Rough figures, taken from calculations and perturbed at random.

In approximate HSE, the complex binding energy (neutral pair from neutral constituents, energy released on pairing) associated with the Li-Al pair (Li_i–Al_Ga) in wurtzite gallium mononitride (P63mc, #186) is about 0.24 eV.
In this work, the complex binding energy (neutral pair from neutral constituents, energy released on pairing) for the Ga-C pair (Ga_Zr–C_O) in baddeleyite (zirconium(IV) oxide) at the approximate HSE level is 3.22 eV.
Estimated complex binding energy (neutral pair from neutral constituents, energy released on pairing) for the Zr-Ti pair (Zr_Hf–Ti_Hf) in ferroelectric orthorhombic hafnium(IV) oxide (approximate HSE): 0.29 eV.
Our approximate HSE estimate of the complex binding energy (neutral pair from neutral constituents, energy released on pairing) for Si on In's site next to interstitial H in zinc-blende InP (F-43m) is 0.9 eV.
Entry for the S-S pair (S_O–S_O) in wurtzite zinc monoxide: approximate HSE complex binding energy (neutral pair from neutral constituents, energy released on pairing) = 0.1 eV.
Approximate HSE | Hf on In's site next to interstitial H in bixbyite In2O3 (Ia-3) | complex binding energy (neutral pair from neutral constituents, energy released on pairing) | about -0.07 eV
The complex binding energy (neutral pair from neutral constituents, energy released on pairing) that approximate HSE assigns to the H-H pair (H_i–H_i) in 2H-tungsten(IV) sulfide is about 2.63 eV.
Using approximate HSE, we find that the complex binding energy (neutral pair from neutral constituents, energy released on pairing) for the N-N pair (N_i–N_i) in w-aluminium nitride is about 1.59 eV.
